ML estimates for real and hypothetical materials:

| crystal | space group | functional | result |
|---|---|---|---|
| Co2NiPdN | P4/mmm | ML-r²SCAN | rms electron group velocity at EF 2.4 ×10⁵ m/s |
| lithium hexafluoroplatinate(IV) | P321 | ML-r²SCAN | effective electron mass in the c direction 9 m₀ |